Estimated by a model fitted to DFT

Task: estimate the surrogate r2SCAN+rVV10 result for the ScSi(001) [Cmcm]/GeO2(100) [P4_2/mnm] interface (remark: this method failed a lab check: work of separation).
Answer: interface separation energy 1.9 J/m2

Q: What does surrogate r2SCAN+rVV10 give for the Ni(111) [Fm-3m]/Hf3Ge2(111) [P4/mbm] interface?
A: The interface separation energy is 3.82 J/m2.

Task: estimate the surrogate r2SCAN+rVV10 result for the DyH2(110) [Fm-3m]/MgBe2N2(0001) [P-3m1] interface (remark: this method failed a lab check: work of separation).
Answer: interface separation energy 0.95 J/m2

Task: estimate the surrogate r2SCAN+rVV10 result for R-3c Ni3C(11-23) on Pm-3m YbIn(100).
Answer: interface separation energy 3.04 J/m2